Estimates for ideal, clean interfaces

| compound | functional | work of separation [J/m²] |
|---|---|---|
| Ibam Ba2ZnBi2(010) on Pca21 ZrO2(100) | ML-predicted r2SCAN+rVV10 | 0.82 |
| CoSi2(111)/CoPt(100) interface | ML-predicted r2SCAN+rVV10 | 3.76 |
| Ti2AlN(0001)/Pt3Ge(101) interface | ML-predicted r2SCAN+rVV10 | 5.14 |
| YPd3(100)/CoGa(110) interface | ML-predicted r2SCAN+rVV10 | 3.22 |